# ML estimates for materials that may not exist (not first-principles results)

With ML-r2SCAN, we obtain for WSi on top of a-ZrO2, with 4.5 O/nm² at the interface (remark: a learned potential made the glass) a rigid work of separation of 2.99 J m-2.

With ML-r2SCAN, we obtain for crystalline V3TaN4 on top of a-Al2O3 (remark: a learned potential made the glass) a rigid work of separation of 1.36 J m-2.

Calculations on Pt3Ba on top of a-HfO2 with ML-r2SCAN (remark: a learned potential made the glass) yield a rigid work of separation of 1.78 J m-2.

With ML-r2SCAN, we obtain for Nb3Mo on top of a-HfO2, with 4.5 O/nm² at the interface (remark: a learned potential made the glass) a rigid work of separation of 3.29 J m-2.

With ML-r2SCAN, we obtain for AuTi on top of a-Al2O3 (remark: a learned potential made the glass) a rigid work of separation of 1.98 J m-2.

With ML-r2SCAN, we obtain for crystalline Ca3Nb on top of a-Al2O3 (remark: a learned potential made the glass) a rigid work of separation of 3.35 J m-2.

With ML-r2SCAN, we obtain for crystalline Zr3Nb on top of a-HfO2 (remark: a learned potential made the glass) a rigid work of separation of 3.83 J m-2.

Calculations on crystalline Mo3Ru on top of a-Al2O3 with ML-r2SCAN (remark: a learned potential made the glass) yield a rigid work of separation of 2.31 J m-2.